Formula & Space group & Functional & Static ε_r \\
\hline
Cu3(PO4)2 & P-1 & ML-r2SCAN and HSE06 & 7.2 \\
Li3Mg3SiAg4P11 & R3m & ML-HSEsol & 13.8 \\
TlInTe2 & I4/mcm & ML-r2SCAN and r2SCAN+rVV10 & 29.9 \\
CuY2O4 & I41/amd & ML-HSE06 & 19.5 \\
Co(SCN)2 & C2/m & ML-r2SCAN+rVV10 and HSE06 & 6.16 \\
Na6Li3Ca3Sb5 & C2/c & ML-r2SCAN and r2SCAN+rVV10 & 15.7 \\
NaHoP4O12 & P4/m & ML-r2SCAN & 6.8 \\
TiCrSnO6 & P63/mmc & ML-r2SCAN+U and HSE06 & 50.9 \\